Cu3MnO2(211) surface in No. 214 by ML-r²SCAN+U => surface formation energy 0.8 J/m2